YCo₂Zn₄ (I4/mmm)
functional: ML-r2SCAN
plasma frequency: 3.31 eV

V₂NiPd (P4/mmm)
functional: ML-r2SCAN
plasma frequency: 4.83 eV

Ba16La6TaN12O14 (R-3)
functional: ML-r2SCAN
plasma frequency: 0.73 eV

Mg₆Sc₇Ag₆Ge₃MoAu₃ (P4̄m2)
functional: ML-r2SCAN
plasma frequency: 3.10 eV